# Values estimated by a neural network for possibly hypothetical materials

PbMgBr6 (space group R-3), at 300 K by ML-r²SCAN+U => k_L (no isotope scattering) 1.04 W/(m K)
CsRbO5 (space group Ccc2) by ML-HSE06 hybrid DFT => predicted band gap 2.34 eV